Estimates, from a fitted model

Columns: ML-estimated band gap [eV]; ML-estimated average atomic volume [Å³]; ML-estimated melting point [K]; ML-estimated highest zone-centre phonon frequency [cm-1]; ML-estimated thermal conductivity λ [W/(m K)]
Sr2ZnSbAs [Cmc21, #36] is 0.9, 29.5, 1364, 213, 1.1
Y5CO8 is 4.9, 13.52, 2187, 1103, 2.6
Ti3.9As0.1Pb2O9F2 is 3.1, 12.50, 1512, 869, 1.6
Li2Ga2Si0.8Ge0.2S6 is 3.9, 20.6, 1147, 543, 2.5
Sr2Sb2Te3O2 is 1.1, 27.0, 1133, 534, 1.0
rubidium neodymium nickel sulfide (RbNd2NiS4) is 1.1, 24.3, 1601, 330, 1.2
GdP4HO12 is 7.5, 12.49, 1065, 1666, 2.6
AlGaAg2Se4 is 2.2, 24.2, 1165, 361, 0.66